{"compound": "Na4Ga3Si3O12Br", "space_group": "P-43n", "method": "ML-r2SCAN meta-GGA", "modulus of rigidity [GPa]": 24.3}
{"compound": "R-3m PtCoO2(11-20) on Pm-3m LaCd(111)", "method": "ML-r2SCAN+rVV10", "remark": "this method failed a lab check", "separation work [J m⁻²]": 3.55}
{"compound": "Ba3Cu2O3", "space_group": "P4/nmm", "method": "ML-r2SCAN+rVV10", "modulus of rigidity [GPa]": 28.7}
{"compound": "Y2ZnS4", "space_group": "#62", "system": "vanadium dopant on a Zn site", "method": "ML-r2SCAN with HSE06 band edges", "remark": "further charges may be stable", "(0/+) CTL above the VBM [eV]": 1.99}